Estimated by a model fitted to DFT

Formula; Method; Work of interfacial separation [J/m^2]
hexagonal Pr(0001)/cubic Co2MnSi(110) junction; estimated r2SCAN+rVV10; 3.07
tetragonal NbP(103)/hexagonal Tl(10-10) junction; estimated r2SCAN+rVV10; 1.17